Predictions of a model fitted to DFT for real and hypothetical materials (not first-principles results)

1. monoclinic RaCrCo2O6 (C2/c, monoclinic): ML-r2SCAN+U CBM effective mass 9.6 m0
2. monoclinic Ga3AsS3 (Cm, monoclinic), (001) face: ML-r2SCAN+rVV10 E_surf 0.65 J m⁻²
3. CuGa2/GaAs(001) metal-semiconductor junction: ML-r2SCAN with HSE06 band edges (remark: this method failed a lab check) n-type SBH 0.74 eV
4. Mo3Ti/a-Al2O3 stack, interfacial oxygen 2 nm⁻²: ML-r²SCAN (remark: a learned potential made the glass) ideal work of separation with unrelaxed surfaces 2.43 J m⁻²
5. orthorhombic ZrTaN3 (Amm2, orthorhombic): ML-r²SCAN formation energy per atom -1.46 eV/atom
6. CsH(100) with a ScAlN2(010) [wurtzite (10-10)] overlayer: ML-r2SCAN+rVV10 with HSE06 band edges VBO (ScAlN2 relative to CsH) 0.82 eV
7. orthorhombic CrCo5Os6F45 (Pmmn, orthorhombic): ML-HSE high-frequency relative permittivity 2.63
8. amorphous Al32Zn32Ge23Ga13 oxide: ML-r2SCAN with HSE06's shift (remark: a learned potential made the glass; this method failed a lab check) predicted optical gap E_opt from Tauc extrapolation 3.70 eV
9. tetragonal Sc5GeS4 (I4/m, tetragonal): ML-r²SCAN predicted band gap 0.00 eV
10. Pd8Au2Hg (C2/m), neutral Pd vacancy, Pd-rich: ML-r²SCAN defect formation energy 0.70 eV
11. rhombohedral ZrTa2Ti (R-3m, rhombohedral): ML-r2SCAN, from the Fermi surface average plasma frequency ωp 4.62 eV
12. amorphous Sb64La36 oxynitride with 26% N: ML-r²SCAN (remark: a learned potential made the glass) predicted energy gap including band tails 2.36 eV
13. rhombohedral LaMg6InN6 (R-3m, rhombohedral): ML-r²SCAN static dielectric constant 23.7
14. CaCu4Au (P-6m2): ML-r²SCAN bulk modulus K 108 GPa
15. hexagonal HfTa2W4 (P63/mmc, hexagonal), (10-12) face: ML-r²SCAN E_surf 3.19 J m⁻²
16. Be5Au/β-Ga2O3(001) metal-semiconductor junction: ML-r²SCAN interfacial energy per unit area (γ_int) -3.07 J m⁻²